| formula | symmetry | functional | result |
|---|---|---|---|
| Ti2CN4 | Pnma | ML-DFT-r2SCAN | ε_inf 9.7 |
| MgNiIn4Al4F30 | P-1 | ML-DFT-r2SCAN | high-frequency dielectric constant ε_∞ (r2SCAN) 2.42 |
| Ga4SnSb2Te | I-42m | ML-r²SCAN and r²SCAN+rVV10 | ε_inf 15.6 |
| Rb3SmP2S8 | P21 | ML-DFT-r2SCAN | ε_inf 3.93 |
| AlBO3 | R-3c | ML-r²SCAN+U | ε_inf 3.05 |
| LaBiO3 | P-42m | ML-DFT-r2SCAN | ε_inf 4.63 |
| Na3GaS3 | P21/c | ML-DFT-r2SCAN | high-frequency dielectric constant ε_∞ (r2SCAN) 3.68 |
| CaBe2As2 | R3 | ML-DFT-r2SCAN | high-frequency dielectric constant ε_∞ (r2SCAN) 9.5 |
| BaMg2Sb2 | P-3m1 | ML-DFT-r2SCAN | ε_inf 8.8 |
| SrLa2O4 | I-42d | ML-DFT-r2SCAN | ε_inf 4.38 |
| CaNiP2O7 | C2 | ML-PBEsol+U | ε_inf 3.16 |
| K2Li4Sn3Te3O18 | R3 | ML-DFT-HSE06 | ε_inf 3.13 |